Estimated by a model fitted to DFT

1. P21/m MoTe2(001) on I4/mcm Mo5Si3(110): ML-r2SCAN+rVV10 work of separation (WoS) 1.5 J/m^2
2. P63/mmc Tc(0001) on an Im-3m Li(100) substrate: ML-r2SCAN+rVV10 work of separation (WoS) 2.2 J/m^2
3. Pm-3m HfRu(110) on a Fd-3m LaRh2(110) substrate: ML-r2SCAN+rVV10 work of separation (WoS) 3.8 J/m^2
4. Zr(0001)/polar orthorhombic hafnia-type HfO2(100) stack: ML-r2SCAN+rVV10 (remark: this method failed a lab check: a work of adhesion's change between two substrates) interfacial cleavage energy 2.5 J/m^2
5. I4/mcm Cr5B3(001) on a Pm-3m SrTiO3(100) substrate: ML-r2SCAN+rVV10 (remark: this method failed a lab check: work of separation) work of separation (WoS) 4 J/m^2
6. P6/mmm ThNi2(10-10) on a Fm-3m CdF2(111) substrate: ML-r2SCAN+rVV10 (remark: this method failed a lab check: work of separation) work of separation (WoS) 2 J/m^2
7. Pnma SrZrO3(001) on P21/m ZrS3(001): ML-r2SCAN+rVV10 work of separation (WoS) 0.4 J/m^2
8. Pnma PdSi(101) on an I-42d CuInSe2(101) substrate: ML-r2SCAN+rVV10 (remark: this method failed a lab check: work of separation) work of separation (WoS) 1 J/m^2
9. R-3m Bi(0001) on a Cmcm CrB(111) substrate: ML-r2SCAN+rVV10 work of separation (WoS) 1.2 J/m^2
10. I4/mcm Ni2B(101) on a P63/mmc Ti2InN(0001) substrate: ML-r2SCAN+rVV10 work of separation (WoS) 5.1 J/m^2
11. F-43m GaSb(100) on a P63/mmc Na3As(0001) substrate: ML-r2SCAN+rVV10 work of separation (WoS) 0.9 J/m^2
12. Li(110)/ZnWO4(010) stack: ML-r2SCAN+rVV10 (remark: this method failed a lab check: a work of adhesion's change between two substrates) interfacial cleavage energy 1.8 J/m^2
13. Pm-3m TmIn3(100) on a R32 Ni3Se2(10-11) substrate: ML-r2SCAN+rVV10 work of separation (WoS) 1.7 J/m^2
14. P21/m TiS3(001) on a P4/mbm KAlF4(001) substrate: ML-r2SCAN+rVV10 work of separation (WoS) 0.1 J/m^2
15. P63/mmc AuSn(10-11) on a P4/nmm SrHCl(001) substrate: ML-r2SCAN+rVV10 (remark: this method failed a lab check: work of separation) work of separation (WoS) 0.4 J/m^2
16. R-3m RbErS2(0001) on an I-42d CuInSe2(110) substrate: ML-r2SCAN+rVV10 work of separation (WoS) 0.2 J/m^2